Estimated by a model fitted to DFT

At the estimated r2SCAN+rVV10 level, Pm-3m SrHg(111) on top of Pm-3m Pd3Sn(100) shows a work of separation of 2.55 J/m².
At the estimated r2SCAN+rVV10 level, I4/mmm NbGa3(001) on top of Cmcm TaB(010) shows a work of separation of 4.41 J/m².